Approximate values from a learned model for real and hypothetical materials

Rb4Ba5ZrIn6O18 (space group Pmn21, No. 31) | ML-r2SCAN and HSE06 | ε_∞ 3.6
gallium chloride (GaCl3) (space group Fd-3m, No. 227) | ML-r2SCAN+U and HSE06 | ε_∞ 3.2
CuSc2B4O10 (space group P21/c, No. 14) | ML-r²SCAN | r2SCAN electronic dielectric constant 4.0
Sc2CrPO6 (space group R3, No. 146) | ML-PBEsol+U | ε_∞ 5.1
CsAsSO6 (space group P-31c) | ML-r²SCAN | r2SCAN electronic dielectric constant 2.8
SrCl2 (space group Pbcn) | ML-HSE06 | ε_∞ 2.7
Ba2SnSe2S2 (space group P21/m, No. 11) | ML-r2SCAN and r2SCAN+rVV10 | ε_∞ 5.2
AlIn8Ga7P16 (aluminum indium gallium phosphide) (space group P3m1, No. 156) | ML-r²SCAN | r2SCAN electronic dielectric constant 9
AgPt(SO4)2 (space group C2/m, No. 12) | ML-r²SCAN | ε_∞ 4.0
V3Ni2SO13 (space group R3, No. 146) | ML-HSE06 | ε_∞ 5.3
TlIn2F7 (thallium indium fluoride) (space group Imm2, No. 44) | ML-r²SCAN | ε_∞ 2.7
TiRe3HW2Se10 (space group P4mm, No. 99) | ML-HSE06 | ε_∞ 11
In3AsSe6 (space group P-1, No. 2) | ML-r²SCAN | r2SCAN electronic dielectric constant 9
K2Ge7Te12S7 (space group P-1, No. 2) | ML-r²SCAN | r2SCAN electronic dielectric constant 7.4
Cs2NaV3O9 (cesium sodium vanadium oxide) (space group R3, No. 146) | ML-r²SCAN | r2SCAN electronic dielectric constant 3.0
BaLuCo4O7 (barium lutetium cobalt oxide) (space group Cc, No. 9) | ML-HSE06 | ε_∞ 4.5
CsSiAsTe (space group P63mc) | ML-r2SCAN and r2SCAN+rVV10 | ε_∞ 6.1
cupric tungstate (CuWO4) (space group Pm-3, No. 200) | ML-r2SCAN+U and HSE06 | ε_∞ 4.6
ZnGa3ZrN5 (space group P63mc) | ML-r²SCAN | r2SCAN electronic dielectric constant 6.6
spinel magnesium thioaluminate | ML-r²SCAN | r2SCAN electronic dielectric constant 5.1
CdAlSbS (space group Cc, No. 9) | ML-HSE06 | ε_∞ 7.6
Tb2MgTiO6 (terbium magnesium titanium oxide) (space group P21/c, No. 14) | ML-r2SCANh | ε_∞ 4.3
Mg5CrS6 (magnesium chromium sulfide) (space group C2/m, No. 12) | ML-r²SCAN | r2SCAN electronic dielectric constant 5.5
LiFeSe4O10 (space group Pnc2) | ML-HSE06, on the structure from r2SCAN+U | ε_∞ 3.9
MgAu2O4 (magnesium gold oxide) (space group I41, No. 80) | ML-HSE06 | ε_∞ 5.7
calcium dibromide (CaBr2) (space group Fm-3m, No. 225) | ML-PBE0 | ε_∞ 3.2
ZnF2·H2O (space group Cmcm, No. 63) | ML-HSE06 | ε_∞ 2.2
Mn3Si6O16 (space group P2/m, No. 10) | ML-r2SCAN and HSE06 | ε_∞ 2.9
BePO2N (space group Cm, No. 8) | ML-r2SCAN and r2SCAN+rVV10 | ε_∞ 3.1
MgGeIrO6 (space group P4/mmm, No. 123) | ML-HSE06 | ε_∞ 7.9
KPr2AuS4 (space group P-42m) | ML-r²SCAN | ε_∞ 6.3
SbHg4O8 (space group P-1, No. 2) | ML-r2SCAN+U and HSE06 | ε_∞ 5.0